Compound & Theory & Remark & Static relative permittivity ε$_{r}$ \\
\hline
amorphous aluminum silicon magnesium zirconium oxynitride (Si/(Al+Si+Mg+Zr) = 0.29, Mg/(Al+Si+Mg+Zr) = 0.22, Zr/(Al+Si+Mg+Zr) = 0.19, N/(N+O) = 0.5) & ML-DFT (r2SCAN) & a learned potential made the glass & 12.5 \\